ML-r2SCAN with HSE06 band edges predicts that Ga substituting for As in FeAs4 (space group C222_1, orthorhombic) (at the allowed chemical potentials that minimize its formation energy) (remark: further charges may be stable) has a defect formation energy at mid-gap of 0.97 eV.

an ML model of the study of a defect (r2SCAN+rVV10, against HSE06's band edges, with one trapped carrier's self-interaction removed) gives Ag on Sc's site in Ba3ScBi3 (space group Cmce) (remark: further charges may be stable) a defect formation energy at mid-gap under the most favorable growth conditions of 0.94 eV.

ML-r2SCAN+rVV10 with HSE06 band edges gives antisite Si on the Al sublattice in Al3LiSiAs2 (space group P3m1, trigonal) (at the allowed chemical potentials that minimize its formation energy) (remark: further charges may be stable) a defect formation energy at mid-gap of 0.61 eV.

ML-r2SCAN with HSE06 band edges gives antisite Ga on the Cs sublattice in GaCuLi2Cs2S4 (space group Ibam, orthorhombic) (at the allowed chemical potentials that minimize its formation energy) (remark: further charges may be stable) a defect formation energy at mid-gap of 2.05 eV.

an ML model of the study of a defect (r2SCAN, against HSE06's band edges) predicts that H at an interstitial site in PbO2 (space group P4_2/mnm, tetragonal) (remark: further charges may be stable) has a defect formation energy at mid-gap under the most favorable growth conditions of -0.41 eV.

an ML model of the study of a defect (r2SCAN, against HSE06's band edges) gives H substituting for O in orthorhombic NbBiO4 (remark: further charges may be stable) a defect formation energy at mid-gap under the most favorable growth conditions of 0.14 eV.

an ML model of the study of a defect (r2SCAN+rVV10, against HSE06's band edges) predicts that Li substituting for Hg in HgS (space group P3_221, trigonal) (remark: further charges may be stable) has a defect formation energy at mid-gap under the most favorable growth conditions of 0.49 eV.

ML-r2SCAN+rVV10 with HSE06 band edges gives O on Te's site in CdTe (space group F-43m) (in the growth that favours it most) (remark: further charges may be stable) a defect formation energy at mid-gap of 1.38 eV.

ML-r2SCAN+rVV10 with HSE06 band edges predicts that O substituting for Se in MoSe2 (space group R3m, rhombohedral) (at the allowed chemical potentials that minimize its formation energy) (remark: further charges may be stable) has a defect formation energy at mid-gap of 0.56 eV.

ML-r2SCAN with HSE06 band edges gives Si substituting for P in MgP2 (space group Pna2_1, orthorhombic) (at the allowed chemical potentials that minimize its formation energy) (remark: further charges may be stable) a defect formation energy at mid-gap of 1.91 eV.

ML-r2SCAN with HSE06 band edges predicts that antisite Li on the Lu sublattice in LuLiO2 (space group P2_1/c, monoclinic) (at the allowed chemical potentials that minimize its formation energy) (remark: further charges may be stable) has a defect formation energy at mid-gap of 0.14 eV.

ML-r2SCAN with HSE06 band edges gives Lu vacancy in LuTaO4 (space group P2/c) (in the growth that favours it most) (remark: further charges may be stable) a defect formation energy at mid-gap of 1.90 eV.

an ML model of the study of a defect (r2SCAN, against HSE06's band edges) predicts that Si on Mn's site in CdMnN2 (space group Pna21) (remark: further charges may be stable) has a defect formation energy at mid-gap under the most favorable growth conditions of 0.89 eV.

ML-r2SCAN with HSE06 band edges gives antisite C on the Zn sublattice in SrZn3C4O12 (space group R32, rhombohedral) (at the allowed chemical potentials that minimize its formation energy) (remark: further charges may be stable) a defect formation energy at mid-gap of 2.66 eV.

ML-r2SCAN with HSE06 band edges gives Rh substituting for Ca in SrCa4Si2N6 (space group Fddd, orthorhombic) (at the allowed chemical potentials that minimize its formation energy) (remark: further charges may be stable) a defect formation energy at mid-gap of 2.49 eV.

ML-r2SCAN with HSE06 band edges predicts that Li substituting for Mg in low-pressure Mg3BN3 (at the allowed chemical potentials that minimize its formation energy) (remark: further charges may be stable) has a defect formation energy at mid-gap of 1.20 eV.

an ML model of the study of a defect (r2SCAN, against HSE06's band edges) predicts that Sn on As's site in ZnInAsTe (space group Pca21) (remark: further charges may be stable) has a defect formation energy at mid-gap under the most favorable growth conditions of 0.96 eV.

ML-r2SCAN with HSE06 band edges gives As vacancy in AgAsCdGeS4 (space group I-4) (in the growth that favours it most) (remark: further charges may be stable) a defect formation energy at mid-gap of 1.40 eV.

ML-r2SCAN with HSE06 band edges predicts that Li substituting for Zn in ZnMg2O3 (space group Pnma, orthorhombic) (at the allowed chemical potentials that minimize its formation energy) (remark: further charges may be stable) has a defect formation energy at mid-gap of -0.31 eV.

ML-r2SCAN+rVV10 with HSE06 band edges gives Sb on As's site in SbAsSe3 (space group P21/m) (in the growth that favours it most) (remark: further charges may be stable) a defect formation energy at mid-gap of -0.05 eV.

ML-r2SCAN+rVV10 with HSE06 band edges gives Na substituting for In in InP (space group P6_3mc, hexagonal) (at the allowed chemical potentials that minimize its formation energy) (remark: further charges may be stable) a defect formation energy at mid-gap of 2.29 eV.

ML-r2SCAN with HSE06 band edges gives H substituting for O in TaRhSr4O8 (space group Cmmm, orthorhombic) (at the allowed chemical potentials that minimize its formation energy) (remark: further charges may be stable) a defect formation energy at mid-gap of 1.85 eV.

an ML model of the study of a defect (r2SCAN, against HSE06's band edges) gives C at an interstitial site in YLa3O6 (space group R-3, rhombohedral) (remark: further charges may be stable) a defect formation energy at mid-gap under the most favorable growth conditions of 3.76 eV.

an ML model of the study of a defect (r2SCAN, against HSE06's band edges, with one trapped carrier's self-interaction removed) predicts that Si substituting for Se in Be3CdSe4 (space group P-43m, cubic) (remark: further charges may be stable) has a defect formation energy at mid-gap under the most favorable growth conditions of 2.67 eV.